At the ML-r2SCAN level, a TaMgYSrO₆(102̄) slab (Pc) shows an ionization potential (IP) of 5.17 eV. According to ML-r²SCAN+rVV10, a Be₄RbP₃(001) slab (P4/mmm) has an ionization potential (IP) of 1.21 eV. According to ML-r2SCAN, a NpHgCsTe₃(111) slab (Cmcm) has an ionization potential (IP) of 4.19 eV. According to ML-r²SCAN+U, a MnRa₂Ge₂O₈(100) slab (C2/m) has an ionization potential (IP) of 3.69 eV.